Surrogate-model predictions

At the ML-estimated r2SCAN+rVV10 level, an Al(111)/TiAl-terminated antiperovskite-type Ti3AlN(111) stack (remark: this method has passed no lab check, and failed one on pairs that react) shows a work of separation of 3.16 J/m².
According to ML-estimated r2SCAN+rVV10, the hexagonal MoC(10-10)/rhombohedral B(11-20) interface (remark: this method failed a lab check: work of separation) has a work of separation of 3.85 J/m².
At the ML-estimated r2SCAN+rVV10 level, R-3 ZnPdF6(01-12) on R-3 La4Ti3O12(01-12) shows a work of separation of 1.29 J/m².
At the ML-estimated r2SCAN+rVV10 level, the fluorite-type PrH2(110)/cubic ThN(100) interface shows a work of separation of 1.34 J/m².
According to ML-estimated r2SCAN+rVV10, P4/nmm Ta2Se(001) on I-43d Cu15Si4(100) has a work of separation of 0.79 J/m².
According to ML-estimated r2SCAN+rVV10, P4/mcc TaTe4(100) on Pnma IrGe(001) has a work of separation of 0.85 J/m².
According to ML-estimated r2SCAN+rVV10, the hexagonal PtSb(10-10)/hexagonal Nb4AlC3(0001) interface has a work of separation of 3.03 J/m².
According to ML-estimated r2SCAN+rVV10, the cubic KZnF3(110)/rhombohedral BaGeF6(01-12) interface has a work of separation of 1.02 J/m².
At the ML-estimated r2SCAN+rVV10 level, Pm-3m Ni3Si(100) on Pnma BaH2(001) (remark: this method failed a lab check: work of separation) shows a work of separation of 2 J/m².
According to ML-estimated r2SCAN+rVV10, the hexagonal MnSb(10-10)/tetragonal Nb5Se4(100) interface has a work of separation of 0.98 J/m².
At the ML-estimated r2SCAN+rVV10 level, the monoclinic CuAl(11-2)/pyrite-type PdAs2(110) interface shows a work of separation of 2.15 J/m².
At the ML-estimated r2SCAN+rVV10 level, the orthorhombic SrRuO3(010)/orthorhombic Au2O3(010) interface (remark: this method failed a lab check: work of separation) shows a work of separation of 1.88 J/m².
According to ML-estimated r2SCAN+rVV10, the bcc Cr(100)/orthorhombic LaAsTe(101) interface (remark: this method failed a lab check: work of separation) has a work of separation of 1.52 J/m².
At the ML-estimated r2SCAN+rVV10 level, the tetragonal Nb4O5(100)/orthorhombic HfSi(001) interface shows a work of separation of 2.9 J/m².
At the ML-estimated r2SCAN+rVV10 level, the orthorhombic SrNbO3(100)/orthorhombic BaCl2(100) interface (remark: this method failed a lab check: work of separation) shows a work of separation of 0.53 J/m².
At the ML-estimated r2SCAN+rVV10 level, Cmcm Zr3AlN(021) on P41212 SiO2(001) (remark: this method failed a lab check: work of separation) shows a work of separation of 2.67 J/m².
According to ML-estimated r2SCAN+rVV10, Pnma PtSi(100) on Fm-3m TbN(100) (remark: this method failed a lab check: work of separation) has a work of separation of 2.52 J/m².
According to ML-estimated r2SCAN+rVV10, Fm-3m KF(100) on C2/c SrSiO3(11-1) has a work of separation of 0.46 J/m².
According to ML-estimated r2SCAN+rVV10, the anti-ThCr2Si2-type Gd2BiO2(101)/AlB2-type YSi2(11-20) interface has a work of separation of 1.25 J/m².
According to ML-estimated r2SCAN+rVV10, the rhombohedral InSe(0001)/hexagonal MoTe2(0001) interface has a work of separation of 0.24 J/m².
At the ML-estimated r2SCAN+rVV10 level, the trigonal Sm2O2S(0001)/rhombohedral RbHoO2(10-11) interface shows a work of separation of 0.56 J/m².
According to ML-estimated r2SCAN+rVV10, the fcc Rh(111)/orthorhombic InS(010) interface (remark: this method failed a lab check: work of separation) has a work of separation of 2.56 J/m².
At the ML-estimated r2SCAN+rVV10 level, the orthorhombic SrCO3(001)/rhombohedral RbPrSe2(10-14) interface shows a work of separation of 0.57 J/m².
According to ML-estimated r2SCAN+rVV10, P-3m1 TiS2(0001) on P4/nmm BaZrN2(001) has a work of separation of 0.98 J/m².
At the ML-estimated r2SCAN+rVV10 level, the fcc Rh(111)/β-W(110) interface shows a work of separation of 5.69 J/m².
At the ML-estimated r2SCAN+rVV10 level, the TaN(10-10) (P-6m2)/kesterite Cu2ZnSnS4(100) interface (remark: this method failed a lab check: work of separation) shows a work of separation of 0.62 J/m².
At the ML-estimated r2SCAN+rVV10 level, the cubic Nb3Sn(111)/C15 MgCu2(111) interface shows a work of separation of 3.08 J/m².
At the ML-estimated r2SCAN+rVV10 level, the monoclinic NbAs2(001)/D0a TaNi3(010) interface shows a work of separation of 4.22 J/m².
According to ML-estimated r2SCAN+rVV10, the monoclinic TiO(201)/cubic TmAu(110) interface has a work of separation of 2.32 J/m².
According to ML-estimated r2SCAN+rVV10, P4/mmm CoPt(101) on P2/c YTaO4(010) (remark: this method failed a lab check: work of separation) has a work of separation of 0.74 J/m².
At the ML-estimated r2SCAN+rVV10 level, the bcc Mo(100)/L12 HfIr3(100) interface shows a work of separation of 5.84 J/m².
According to ML-estimated r2SCAN+rVV10, the hexagonal VP(10-10)/cubic Ir3Ge7(100) interface has a work of separation of 2.42 J/m².